Compound & Space group & System & Method & Remark & Result \\
\hline
melt-quenched amorphous silicon phosphorus oxide (P/(Si+P) = 0.43) & - & - & ML-r²SCAN & a learned potential made the glass & static dielectric constant 4.30 \\
Nd3Sc2Ga3O12 & Ia-3d & - & ML-r²SCAN & - & electron effective mass 0.47 electron masses \\
film of copper (001) on corundum-type gallium oxide (11−20) & - & - & ML-r2SCAN+rVV10 & this method failed a lab check & work of separation 1.41 J/m² \\
Al8InGe7Sb7S9 & P2_1, no. 4 & - & ML-r2SCAN+rVV10 & - & electron effective mass 0.42 electron masses \\
amorphous Ga0.9Be0.1O1.05N0.26 on 4H-SiC & - & - & ML-r2SCAN with hybrid band edges & a learned potential made the glass; this method failed a lab check & electron barrier -1.05 eV \\
Tl2HgGeSe4 & I-42m, no. 121 & (1 1 0) surface plane & ML-r2SCAN+rVV10 & - & ionization energy 4.62 eV \\
Ca3Mo2O7 (calcium molybdenum oxide) & Cmc2_1, no. 36 & - & ML-r2SCAN+U & without LO-TO splitting & highest zone-center phonon 731 cm⁻¹ \\
interface of gallium nitride with Cd0.1875Zn0.8125O, pseudomorphic on ZnO(0001) & - & - & ML-HSE06+SOC & this method failed a lab check & electron barrier from the first layer into the second -0.75 eV \\
CaCN2 (calcium cyanamide) & R-3m, no. 166 & point defect P(N), in the growth regime where the defect forms most readily & ML-r2SCAN with HSE06 band edges & further charges may be stable & formation energy with Fermi level in mid gap 2.63 eV \\
HfZr3Se4S4 & P-1 & - & ML-r2SCAN+rVV10 & - & bulk modulus 34.5 GPa \\
Sr4ZrTi3O12 & I4mm & Ti and Zr on each other's sites, charge: 0 & ML-r²SCAN & - & energy to exchange two nearby atoms -0.17 eV \\
Pm-3m TiRu(100) on P-62m CaP(10-10) & - & - & ML-r2SCAN+rVV10 with HSE06 band edges & this method failed a lab check & electron barrier 0.32 eV \\
Cs2TiSnS2O8(AsO4)2 & Pm, no. 6 & (1 0 1) surface plane & ML-r²SCAN & - & surface energy 0.44 J/m² \\
SnS2 (tin disulfide) & Ibam, no. 72 & (0 1 0) surface plane, from the bulk band edges & ML-HSE06 & - & ionization energy 7.22 eV \\
GeTa2O7 & P2_1/c, no. 14 & (1 1 0) surface plane & ML-r²SCAN & - & ionization energy 8.01 eV \\
a-Co–Sc–B (67 at.% Co, 9 at.% Sc and 24 at.% B) & - & - & ML-r²SCAN & a learned potential made the glass & formation energy -0.08 eV/atom \\
P4_2/mbc palladium(II) selenide (001)/P-4m2 AlInP2 (100) [zincblende (110)] heterojunction & - & - & ML-r2SCAN+rVV10 with HSE06 band edges & - & valence offset (film less substrate) 0.20 eV \\
interface of indium phosphide with Zn0.125Mg0.875Se, pseudomorphic on Zn0.625Cd0.375Se(001) & - & - & ML-HSE06+SOC & this method failed a lab check & electron barrier from the first layer into the second 0.65 eV \\
germanium (111)/AuGa2 interface & - & - & ML-r2SCAN with HSE06 band edges & this method failed a lab check & electron barrier 0.69 eV \\
melt-quenched amorphous zirconium strontium tantalum oxide (Sr/(Zr+Sr+Ta) = 0.17, Ta/(Zr+Sr+Ta) = 0.11) & - & - & ML-r2SCAN+rVV10 & a learned potential made the glass & formation energy -3.56 eV/atom \\
InGeIrO6 & P1 & - & ML-r²SCAN & - & mean lattice thermal conductivity with one isotope of each element at 300 K by the Boltzmann equation in r2SCAN 12.4 W/(m K) \\
amorphous Sb78Ti22 oxynitride with 6% N & - & - & ML-r²SCAN & a learned potential made the glass & formation energy -1.86 eV/atom \\
Pb(001) on CoSi2(111) (fluorite structure) & - & - & ML-r2SCAN+rVV10 & this method failed a lab check & work of separation 1.49 J/m² \\
largely disordered LuW/a-HfSiO4 interface, with 7 O/nm² at the interface & - & - & ML-r²SCAN & a learned potential made the glass; this method failed a lab check & effective work function 3.69 eV \\
1L platinum ditelluride/molybdenum (110) interface & - & - & ML-r2SCAN+rVV10 & - & unrelaxed work of separation 1.95 J/m² \\
YGa3O4 (yttrium gallium oxide) & Pm-3n, no. 223 & (1 0 0) surface plane & ML-r²SCAN & - & surface energy 0.50 J/m² \\
Nb2Se9 & P-1 & Sb on Se's site & ML-HSE06 & further charges may be stable & transition level above valence band (0/-1) 0.72 eV \\
YTh4S5 & R-3m & - & ML-r2SCAN, quasi-harmonic to first order & - & mean linear thermal expansion at 300 K by r2SCAN 9.3 10⁻⁶/K \\
Th3Mg3CuNi2 & Immm & - & ML-HSE06 & - & estimated band gap 0.00 eV \\
largely disordered BaPt/a-ZrO2 interface & - & - & ML-r²SCAN & a learned potential made the glass; this method failed a lab check & effective work function 3.51 eV \\
Bi14Te13Se8 & R-3, no. 148 & - & ML-r2SCAN+rVV10 & - & hole mass 0.41 m_e \\
HgAs4 (mercury arsenide) & P2_12_12_1, no. 19 & (1 0 0) surface plane, from the bulk band edges & ML-HSE06 & - & ionization energy 4.94 eV \\